# Predictions of a model fitted to DFT for possibly hypothetical materials

amorphous Te27Se73; ML-r²SCAN (remark: a learned potential made the glass); static dielectric constant: 16
amorphous Si21S57Se22; ML-r²SCAN (remark: a learned potential made the glass); static dielectric constant: 5.0
Nb0.79Si0.21O2.4 glass; ML-r²SCAN (remark: a learned potential made the glass); static dielectric constant: 17
Si0.59P0.36Al0.05O2.155 glass; ML-r²SCAN (remark: a learned potential made the glass); static dielectric constant: 4.2
Zn0.82Si0.09In0.09O1.13 glass; ML-r²SCAN (remark: a learned potential made the glass); static dielectric constant: 12
Y0.9Sr0.1O1.45 glass; ML-r²SCAN (remark: a learned potential made the glass); static dielectric constant: 17
In0.46Ta0.3Sn0.17W0.07O1.99 glass; ML-r²SCAN (remark: a learned potential made the glass); static dielectric constant: 17
amorphous Cr86Ge8Y6 oxynitride with 79% N; ML-r²SCAN (remark: a learned potential made the glass); static dielectric constant: 19